Machine-learning estimates, not calculations

Formula & Functional & Remark & Result \\
\hline
Pbam Ti9Se2(100) on I4/mmm Sr2ZnN2(110) & estimated r2SCAN+rVV10 & this method failed a lab check: work of separation & work of separation per unit area 2.38 J/m2 \\
film of tetragonal In(110) on monoclinic ZrTe$_3$(001) & estimated r2SCAN+rVV10 & - & work of separation per unit area 0.57 J/m2 \\
film of tetragonal NbP(001) on cubic TiNiSn(110) & estimated r2SCAN+rVV10 & this method failed a lab check: work of separation & work of separation per unit area 3.81 J/m2 \\
film of cubic ScB$_{12}$(111) on hexagonal SrPd$_5$(0001) & estimated r2SCAN+rVV10 & - & work of separation per unit area 4.56 J/m2 \\
film of hexagonal BeO(0001)A on rhombohedral KPrTe$_2$(0001) & estimated r2SCAN+rVV10 & - & work of separation per unit area 0.54 J/m2 \\
rutile-type TiO$_2$(100)–Pt(111) interface & estimated r2SCAN+rVV10 & this method failed a lab check: a work of adhesion's change between two substrates & interface separation energy 0.7 J/m2 \\
film of cubic ThN(100) on monoclinic Lu$_2$Si$_2$O$_7$(110) & estimated r2SCAN+rVV10 & this method failed a lab check: work of separation & work of separation per unit area 1.28 J/m2 \\
film of tetragonal Y$_2$BiO$_2$(001) on hexagonal ThIr$_5$(0001) & estimated r2SCAN+rVV10 & - & work of separation per unit area 3.69 J/m2 \\
Fd-3m Pd13Te3(100) on Pa-3 MgSe2(100) & estimated r2SCAN+rVV10 & this method failed a lab check: work of separation & work of separation per unit area 1.5 J/m2 \\
film of tetragonal Cr$_5$B$_3$(101) on cubic ZnSe(100) & estimated r2SCAN+rVV10 & this method failed a lab check: work of separation & work of separation per unit area 2.46 J/m2 \\
film of hexagonal MoP(10-10) on cubic Mo(110) & estimated r2SCAN+rVV10 & - & work of separation per unit area 4.58 J/m2 \\
film of cubic Cu(111) on monoclinic ZrTe$_3$(001) & estimated r2SCAN+rVV10 & - & work of separation per unit area 1.23 J/m2 \\